Estimated by a model fitted to DFT

According to ML-predicted HSE06, substitutional F on the Si sublattice next to a Na atom at an interstitial site in silicon has a binding energy (positive if they attract) (F_Si(-1) + Na_i(+1) → F_Si–Na_i(0)) of 1.34 eV. At the surrogate HSE06 level, the O_Si-V_Si pair in charge state -2 in 3C-SiC shows a migration barrier of 5.13 eV. According to surrogate r2SCAN, interstitially diffusing Ta carrying total charge +4 in GaN in P63mc (wurtzite) has a migration energy of 1.65 eV. According to ML-HSE06, the P_N-S_N pair in wurtzite AlN has a reaction energy gain for P_N(+1) + S_N(+1) → P_N–S_N(+2) of -0.32 eV. At the ML-estimated HSE06 level, C at a site normally held by Ge and the Sb_Ge substitutional defect on neighbouring sites in germanium shows a binding energy evaluated at the conduction band's bottom of 0.13 eV. According to estimated HSE06, an interstitial Cr atom immediately neighbouring Ga substituting for Si in α-quartz SiO2 has a binding energy (positive if they attract) (Fermi level at the valence band's top) of 1.5 eV. At the ML-HSE06 level, substitutional Ge on the Ga site directly beside the W_Ga substitutional defect in β-Ga2O3 shows a binding energy of the +2 complex of -0.37 eV. At the ML-estimated HSE06 level, the B_Zr-Be_Zr complex in monoclinic ZrO2 in P21/c shows a binding energy (positive if they attract) (B_Zr(0) + Be_Zr(0) → B_Zr–Be_Zr(0)) of 1.38 eV. At the ML-estimated HSE06 level, interstitial F next to interstitial Mn in HfO2 in Pca21 shows an energy gain upon F_i(-1) + Mn_i(+1) → F_i–Mn_i(0) of 0.47 eV. According to surrogate HSE06, Be on Hf's site next to C on O's site in HfZrO4 in Pc (an ordered alloy) has a binding energy (positive if they attract) (Be_Hf(-2) + C_O(+6) → Be_Hf–C_O(+4)) of 4.77 eV. According to ML-estimated HSE06, B replacing a Ge atom next to Ti substituting for Ge in alpha-quartz GeO2 in P3121 has a pair binding energy (B_Ge(+1) + Ti_Ge(+1) → B_Ge–Ti_Ge(+2)) of 0.29 eV. According to ML-HSE06, a nearest-neighbor pair of a Na_i interstitial and an extra, interstitial H atom in hafnon, HfSiO4 (remark: shallow levels aren't counted) has a E(0/-2) − E_VBM of 6.6 eV. At the ML-HSE06 level, interstitial Be next to interstitial Mn in corundum (Al2O3) (remark: shallow levels aren't counted) shows an energy of the 0/-1 transition above the valence band top of 7.36 eV. At the ML-HSE06 level, a complex of substitutional F on the N sublattice and La in place of one B atom in cubic BN (remark: shallow levels aren't counted) shows a transition level above valence band (+2/+1) of 3.16 eV. According to estimated HSE06, one K atom in an interstitial position as a nearest neighbour of F on the As sublattice in zinc-blende GaAs has a defect-pair binding energy for F_As(-2) + K_i(+1) → F_As–K_i(-1) of 1.38 eV. According to ML-HSE06, N replacing an O atom next to interstitial F in zincite (ZnO) has a complex binding energy, N_O(0) + F_i(0) → N_O–F_i(0) of 1.1 eV. At the estimated HSE06 level, the C_In-W_In complex in In0.5Ga0.5As, with In and Ga in alternate (001) planes (the real alloy is mostly random) (remark: shallow levels aren't counted) shows a transition level below conduction band (+2/+1) of 0.06 eV. At the ML-predicted HSE06 level, mobile interstitial Co carrying total charge +3 in zinc-blende CdTe shows a diffusion barrier of 0.95 eV. At the estimated HSE06 level, Re_Be–V_Be pair, q = 0 in BeO (wurtzite) shows a hopping barrier for long-range diffusion of 3.09 eV.